Compound & Space group & System & Method & Remark & Result \\
\hline
amorphous As15Sb9Ge6Se70 & - & - & an ML model of a learned potential & - & mass density (ρ) 4.41 g cm⁻³ \\
GeSb2Te5 & R-3m & - & ML-r2SCAN+rVV10 & - & E_form -0.04 eV/atom \\
film of HfGa₂ on GaP(110) & - & - & ML-r2SCAN with HSE06 band edges & this method failed a lab check & Schottky barrier height for electrons 1.09 eV \\
amorphous SiO₂-P₂O₅-TiO₂ (22 mol% P₂O₅ and 20.7 mol% TiO₂, balance SiO₂) & - & - & ML-r2SCAN with HSE06's shift & a learned potential made the glass; this method failed a lab check & estimated Tauc optical gap 4.47 eV \\
Zr4OC3 & Pm-3m & (100) surface & ML-DFT (r2SCAN) & - & meta-GGA (r2SCAN) adsorption energy for *F -1.99 eV \\
amorphous Si₀.₈Mg₀.₂O₁.₅₇N₀.₁₆ & - & - & an ML model of a learned potential & - & mass density (ρ) 2.42 g cm⁻³ \\
monoclinic PtIr₂ZnMg₈Ca₄ & Cm, #8 & - & ML-DFT (r2SCAN) & - & bulk modulus 48.0 GPa \\
film of RhBi on GaN(0001) & - & - & ML-DFT (r2SCAN) & - & specific interface energy γi 1.64 J/m² \\
amorphous As11W18Te61S10 & - & - & ML-r2SCAN+rVV10 & a learned potential made the glass & formation energy per atom -0.07 eV/atom \\
tetragonal Cr₃MnSrSi₃ & P4mm, #99 & - & ML-DFT (r2SCAN) & - & shear modulus 58 GPa \\
orthorhombic Sr₄KP₂I₃ & Immm, #71 & point defect Te_{I} & an ML model of the study of a defect (r2SCAN, against HSE06's band edges, with one trapped carrier's self-interaction removed) & further charges may be stable & defect formation enthalpy at mid-gap EF under the growth conditions most favourable to the defect 0.13 eV \\
GaAs/GeSn (6.25% Sn) interface grown on AlAs₀.₆₈₇₅Sb₀.₃₁₂₅(001) & - & - & ML-HSE06 with spin–orbit coupling & this method failed a lab check & conduction band lineup (second layer measured from the first layer) -0.12 eV \\